Estimated by a model fitted to DFT

ML-predicted r²SCAN+rVV10 gives Pnma YCuS$_2$(100) with a P2$_1$/c Co$_2$Al$_9$(001) overlayer (remark: this method failed a lab check: work of separation) a work of separation of 1.03 J/m².

ML-predicted r²SCAN+rVV10 gives Fm$\bar{3}$m Co(110) with an Im$\bar{3}$m Fe(111) overlayer a work of separation of 5.35 J/m².

ML-predicted r²SCAN+rVV10 predicts that Pca21 HfO2(100) on I222 Ag2BaSnS4(001) has a work of separation of 0.64 J/m².

ML-predicted r²SCAN+rVV10 predicts that I4/m Nb5Se4(100) on Pm-3m LaPb3(110) has a work of separation of 0.9 J/m².